Estimated by a model fitted to DFT

At the ML-hybrid DFT (HSE06) level, iodine substituting for nitrogen paired with tungsten substituting for gallium in GaN (gallium mononitride) (remark: shallow levels aren't counted) shows a charge-state transition level (3+/2+) referenced to the VBM of 1.57 eV. At the surrogate hybrid DFT (HSE06) level, gallium substituting for silicon paired with vanadium substituting for silicon in zinc-blende Si0.5Ge0.5 (ordered alloy phase) shows a pairing energy (Fermi level at the conduction band minimum, isolated defects minus complex) of -0.25 eV.